Estimates for ideal, clean interfaces

crystal  method  remark  result
TiW(111) (Fd-3m) [bcc (111)] on top of GaAs(111)B (F-43m)  surrogate r²SCAN+rVV10  this method failed a lab check: work of separation  interface separation energy 3.37 J/m2
Al2O3(11-23) (R-3c) on top of CdP2(100) (Pna21)  surrogate r²SCAN+rVV10  -  interface separation energy 0.8 J/m2
As(0001) (R-3m) on top of ScPt3(111) (Pm-3m)  surrogate r²SCAN+rVV10  -  interface separation energy 1.86 J/m2
Cu(111) (Fm-3m) on top of AgTaF6(001) (P42/mcm)  surrogate r²SCAN+rVV10  this method failed a lab check: work of separation  interface separation energy 0.87 J/m2
NbB(010) (Cmcm) on top of Al5C3N(0001) (P63/mmc)  surrogate r²SCAN+rVV10  this method failed a lab check: work of separation  interface separation energy 2.27 J/m2
Fe(110) on TiSi-ended Ti5Si3(10−11) (Mn5Si3 structure)  surrogate r²SCAN+rVV10  this method has passed no lab check, and failed one on pairs that react  work of interfacial separation per unit area 3.69 J/m2
Pd(001) on Sn-ended CaSnO3(010) (orthorhombic perovskite structure)  surrogate r²SCAN+rVV10  this method failed a lab check: a work of adhesion's change between two substrates  work of interfacial separation per unit area 1.96 J/m2
NiAl(110) (Pm-3m) on top of NiS(11-20) (R3m)  surrogate r²SCAN+rVV10  -  interface separation energy 1.91 J/m2
Zr5Al3C(10-10) (P63/mcm) on top of Co2Si(101) (Pnma)  surrogate r²SCAN+rVV10  -  interface separation energy 4.26 J/m2
ThN(111) (Fm-3m) on top of TiSi2(010) (Fddd)  surrogate r²SCAN+rVV10  -  interface separation energy 2.94 J/m2
InGaSb2(001) (P-4m2) [zincblende (100)] on top of PrBr3(11-20) (P63/m)  surrogate r²SCAN+rVV10  -  interface separation energy 0.19 J/m2
ScB12(110) (Fm-3m) on top of Na(110) (Im-3m)  surrogate r²SCAN+rVV10  -  interface separation energy 1.73 J/m2